Rough figures, taken from calculations and perturbed at random

approximate hybrid DFT (HSE06) run on ZnO, Cu-N pair (CuZn–NO) finished: E_bind (n-type limit, E_F = E_c, isolated defects minus complex) = -0.04 eV
approximate hybrid DFT (HSE06) run on monoclinic ZrO2, C-Ge pair (CO–GeZr) (remark: the host may rearrange around C_O(+4)) finished: E_bind (C_O^{4+} + Ge_Zr^{0} → (C_O–Ge_Zr)^{4+}, isolated defects minus complex) = 2.23 eV
approximate hybrid DFT (HSE06) run on 4H-SiC in P63mc, N-F pair (N_C–F_i) finished: E_bind (N_C^{1+} + F_i^{1+} → (N_C–F_i)^{2+}, isolated defects minus complex) = -0.3 eV
approximate hybrid DFT (HSE06) run on argutite (GeO2), Si-vacancy pair (SiGe–VGe) (remark: the host may rearrange around Si_Ge–v_Ge(0); Si_Ge–v_Ge can rearrange into a lower defect; v_Ge(0) can rearrange into a lower defect; the host may rearrange around v_Ge(0); v_Ge can rearrange into a lower defect) finished: E_bind (Si_Ge^{0} + V_Ge^{0} → (Si_Ge–V_Ge)^{0}, isolated defects minus complex) = -0.11 eV
approximate hybrid DFT (HSE06) run on wurtzite GaN in P63mc, Al on Ga's site next to interstitial Li finished: E_bind (neutral pair from neutral constituents, isolated defects minus complex) = -0.33 eV
approximate hybrid DFT (HSE06) run on monoclinic HfO2 in P21/c, F on O's site next to In on Hf's site finished: E_bind (neutral pair from neutral constituents, isolated defects minus complex) = 5.6 eV
approximate hybrid DFT (HSE06) run on HfZrO4 in Pc, Ga-N pair (GaHf–NO), an ordered alloy (remark: Ga_Hf–N_O(-4) can rearrange into a lower defect; some electrons of Ga_Hf–N_O(-4) may be the host's own; the host may rearrange around Ga_Hf–N_O(-4); some electrons of Ga_Hf(-3) may be the host's own; the host may rearrange around Ga_Hf(-3)) finished: E_bind (Ga_Hf^{3-} + N_O^{1-} → (Ga_Hf–N_O)^{4-}, isolated defects minus complex) = -0.13 eV
approximate hybrid DFT (HSE06) run on α-Al2O3 in R-3c, Ge-Zr pair (GeAl–ZrAl) finished: E_bind (p-type limit, E_F = E_v, isolated defects minus complex) = -0.54 eV